# Estimates from a network trained on simulations for real and hypothetical materials (not first-principles results)

With ML-DFT-r2SCAN, we obtain for ZrCa$_4$Si$_3$ (No. 164) a plasma frequency of 1.3 eV.

With ML-r²SCAN+rVV10, we obtain for P42/mnm TaO2(100) on Pnma NiGe(011) (remark: this method failed a lab check) a work of interfacial separation of 0.9 J/m2.

With ML-DFT-r2SCAN, we obtain for TaCuZn$_2$Te$_4$ (No. 111) (temperature: 300) a lattice contribution to the thermal conductivity at 300 K (directional average, single isotope per element, r2SCAN + BTE) of 4 W/(m·K).

With ML-r²SCAN+rVV10 with HSE06 band edges, we obtain for K(110) on MgF2(100) (rutile structure) a Schottky barrier to the conduction band of 0.9 eV.

Calculations on Cu2ZnGeTe2S2 (C2) with ML-DFT-r2SCAN yield a static k value of 14.

Calculations on Fe$_2$As$_3$Pb$_2$O$_{10}$ (No. 164) with ML-r²SCAN+U yield an electron effective mass of 8 mₑ.

With ML-DFT-r2SCAN, we obtain for Rb4C3Br2N3 (Pna21) a lattice contribution to the thermal conductivity at 300 K (directional average, single isotope per element, r2SCAN + BTE) of 0.5 W/(m·K).

Calculations on amorphous C54Hf46 oxynitride with 30% N with ML-r²SCAN with HSE06's shift (remark: a learned potential made the glass; this method failed a lab check) yield an estimated band gap energy by the Tauc method of 3.9 eV.

Calculations on Cu$_2$Ga$_5$Al$_4$Sc$_5$Zr$_2$ (No. 6) with ML-DFT-r2SCAN yield a bulk elastic modulus of 99 GPa.

Calculations on Ti5Ru4Cu (P4/mmm) with ML-DFT-r2SCAN yield a shear modulus of 98 GPa.

Calculations on the (010) ZnGeN$_2$ surface (No. 33) with an ML model of the study of adsorption in HSE06+D4 (starting from r²SCAN+rVV10's structures) yield an energy change on sulfur adsorption using the HSE06 hybrid functional with Grimme's D4 dispersion of -0.2 eV.

With ML-DFT-r2SCAN, we obtain for SnTi$_2$NiO$_6$ (No. 55) a static k value of 50.